Surrogate-model predictions

According to ML-predicted r2SCAN+rVV10, R32 Ni3Se2(01-12) on Fd-3m LiGa(110) has a work of separation of 1.6 J/m². At the ML-predicted r2SCAN+rVV10 level, the PtSb(101̄0)/Zr(0001) interface shows a work of separation of 3.18 J/m². At the ML-predicted r2SCAN+rVV10 level, the BaO(100)/FeSi(100) interface shows a work of separation of 1.04 J/m². At the ML-predicted r2SCAN+rVV10 level, Im-3m Ir3Ge7(110) on Pnma YF3(010) (remark: this method failed a lab check: work of separation) shows a work of separation of 0.52 J/m². At the ML-predicted r2SCAN+rVV10 level, the FeAl₃Si₂(001)/LaMg₂(100) interface shows a work of separation of 2.99 J/m². According to ML-predicted r2SCAN+rVV10, the ZrGe₂(010)/Ca₂Ta₂O₇(100) interface (remark: this method failed a lab check: work of separation) has a work of separation of 0.94 J/m². According to ML-predicted r2SCAN+rVV10, the GaAs(110)/NdScO₃(100) interface has a work of separation of 1.35 J/m². At the ML-predicted r2SCAN+rVV10 level, the HoTl(100)/SiC(100) (F4̄3m) interface (remark: this method failed a lab check: work of separation) shows a work of separation of 4.37 J/m². According to ML-predicted r2SCAN+rVV10, the YFeO₃(100)/K₃OI(100) interface has a work of separation of 1.53 J/m². At the ML-predicted r2SCAN+rVV10 level, R-3c LaCuO3(11-20) on Fd-3m Si(110) (remark: this method failed a lab check: work of separation) shows a work of separation of 4.53 J/m². At the ML-predicted r2SCAN+rVV10 level, the TbAs(100)/SrHg(111) interface shows a work of separation of 1.14 J/m². According to ML-predicted r2SCAN+rVV10, Fm-3m LaMg3(111) on R-3m RbLuO2(0001) (remark: this method failed a lab check: work of separation) has a work of separation of 0.24 J/m². According to ML-predicted r2SCAN+rVV10, the YGe₃(010)/Ni₂Si(001) interface has a work of separation of 3.48 J/m². At the ML-predicted r2SCAN+rVV10 level, the TaMoN(001)/ZnWO₄(010) interface (remark: this method failed a lab check: work of separation) shows a work of separation of 1.13 J/m². At the ML-predicted r2SCAN+rVV10 level, the CoSb₃(110)/ZnTe(110) interface shows a work of separation of 0.87 J/m². At the ML-predicted r2SCAN+rVV10 level, the Bi(011̄2)/CaGeN₂(110) interface (remark: this method failed a lab check: work of separation) shows a work of separation of 0.72 J/m². According to ML-predicted r2SCAN+rVV10, Cmcm YGe3(010) on Cmcm ZrGe2(010) has a work of separation of 3.68 J/m². According to ML-predicted r2SCAN+rVV10, the Au(110)/CsS(101) interface (remark: this method failed a lab check: work of separation) has a work of separation of 0.64 J/m². According to ML-predicted r2SCAN+rVV10, I4/mcm Co2B(101) on P4/mbm Ta3B2(110) has a work of separation of 4.91 J/m². According to ML-predicted r2SCAN+rVV10, the CaI₂(0001)/ZrMo₂O₈(201̄) interface has a work of separation of 0.25 J/m². According to ML-predicted r2SCAN+rVV10, the Pb(111)/Hf₃Si₂(100) interface has a work of separation of 2.08 J/m². According to ML-predicted r2SCAN+rVV10, the rhombohedral Al₂O₃(0001)/Na₂S(111) interface has a work of separation of 2.12 J/m². At the ML-predicted r2SCAN+rVV10 level, Immm Rb2PtS2(013) on I4/mmm Na2HgO2(001) shows a work of separation of 0.44 J/m². At the ML-predicted r2SCAN+rVV10 level, the TmTl(111)/TaN(112̄0) (P6̄m2) interface shows a work of separation of 3 J/m².